A fitted model's guesses for possibly hypothetical materials.

When a BeAu contact on c-BN(001) is calculated with ML-r2SCAN with HSE06 band edges (remark: this method failed a lab check), the ΦBn is 3.01 eV.
When a TaV2 contact on 4H-SiC(0001) is calculated with ML-r2SCAN with HSE06 band edges (remark: this method failed a lab check), the ΦBn is 1.15 eV.
We ran ML-r2SCAN with HSE06 band edges on LaC2 on GaN(0001) (remark: this method failed a lab check) and found that its ΦBn is 0.40 eV.
When TiFe2 on Ge(001) is calculated with ML-r2SCAN with HSE06 band edges (remark: this method failed a lab check), the ΦBn is 0.43 eV.
We ran ML-r2SCAN with HSE06 band edges on a SrSi contact on diamond(100) (remark: this method failed a lab check) and found that its ΦBn is 4.09 eV.
We ran ML-r2SCAN with HSE06 band edges on a TaV2 contact on AlN(10-10) (remark: this method failed a lab check) and found that its ΦBn is 2.47 eV.
We ran ML-r2SCAN with HSE06 band edges on Y3Si5 on 4H-SiC(0001) (remark: this method failed a lab check) and found that its ΦBn is 1.09 eV.
We ran ML-r2SCAN with HSE06 band edges on ReO3 on β-Ga2O3(100) (remark: this method failed a lab check) and found that its ΦBn is 2.19 eV.
We ran ML-r2SCAN with HSE06 band edges on a RhIn contact on Si(100), with interfacial Ga (remark: this method failed a lab check) and found that its ΦBn is 0.67 eV.
When a Pd2B contact on β-Ga2O3(001) is calculated with ML-r2SCAN with HSE06 band edges (remark: this method failed a lab check), the ΦBn is 0.60 eV.
When a Mo3Ga contact on α-Ga2O3(0001) is calculated with ML-r2SCAN with HSE06 band edges (remark: this method failed a lab check), the ΦBn is 0.92 eV.
When GdSi2 on GaN(000-1) is calculated with ML-r2SCAN with HSE06 band edges (remark: this method failed a lab check; 4f levels left out), the ΦBn is 0.69 eV.
We ran ML-r2SCAN with HSE06 band edges on a WIr3 contact on Si(100), with interfacial Li (remark: this method failed a lab check) and found that its ΦBn is 0.57 eV.
When TiRh3 on AlGaAs2(001) is calculated with ML-r2SCAN with HSE06 band edges (remark: this method failed a lab check), the ΦBn is 0.88 eV.
We ran ML-r2SCAN with HSE06 band edges on a PtPb4 contact on Ge(111) (remark: this method failed a lab check) and found that its ΦBn is 0.69 eV.
We ran ML-r2SCAN with HSE06 band edges on a ScPd3 contact on diamond(110) (remark: this method failed a lab check) and found that its ΦBn is 4.18 eV.
We ran ML-r2SCAN with HSE06 band edges on an YRh contact on AlN(000-1) (remark: this method failed a lab check) and found that its ΦBn is 2.66 eV.
We ran ML-r2SCAN with HSE06 band edges on ErSi on GaN(0001) (remark: this method failed a lab check; 4f levels left out) and found that its ΦBn is 0.62 eV.
When NiB on O-terminated diamond(110) is calculated with ML-r2SCAN with HSE06 band edges (remark: this method failed a lab check), the ΦBn is 3.34 eV.
We ran ML-r2SCAN with HSE06 band edges on a Mg3La contact on In2AsP(001) (remark: this method failed a lab check) and found that its ΦBn is -0.36 eV.
When Ta2Co on AlP(110) is calculated with ML-r2SCAN with HSE06 band edges (remark: this method failed a lab check), the ΦBn is 0.62 eV.
We ran ML-r2SCAN with HSE06 band edges on a TaNi2Ga contact on ZnS(110) (remark: this method failed a lab check) and found that its ΦBn is 1.39 eV.
We ran ML-r2SCAN with HSE06 band edges on a Nb3Pt contact on ZnO(000-1) (remark: this method failed a lab check) and found that its ΦBn is 0.20 eV.
We ran ML-r2SCAN with HSE06 band edges on a RhGa contact on SiGe(100) (remark: this method failed a lab check) and found that its ΦBn is 0.77 eV.
When a Nb3Au2 contact on GaAs(100) is calculated with ML-r2SCAN with HSE06 band edges (remark: this method failed a lab check), the ΦBn is 0.62 eV.
When a Nb contact on F-terminated diamond(100) is calculated with ML-r2SCAN with HSE06 band edges (remark: this method failed a lab check), the ΦBn is 0.73 eV.
We ran ML-r2SCAN with HSE06 band edges on a Mo3Si contact on AlGaN2(000-1) (remark: this method failed a lab check) and found that its ΦBn is 1.54 eV.
We ran ML-r2SCAN with HSE06 band edges on YRh5 on Si(001), with segregated Sb (remark: this method failed a lab check) and found that its ΦBn is 0.48 eV.
When a PtSn2 contact on AlN(10-10) is calculated with ML-r2SCAN with HSE06 band edges (remark: this method failed a lab check), the ΦBn is 2.86 eV.
We ran ML-r2SCAN with HSE06 band edges on a Pt3Zn contact on InAs(110) (remark: this method failed a lab check) and found that its ΦBn is -0.39 eV.
We ran ML-r2SCAN with HSE06 band edges on an YNi contact on AlN(10-10) (remark: this method failed a lab check) and found that its ΦBn is 2.62 eV.
We ran ML-r2SCAN with HSE06 band edges on an ErPt2 contact on BeTe(001) (remark: this method failed a lab check; 4f levels left out) and found that its ΦBn is 1.63 eV.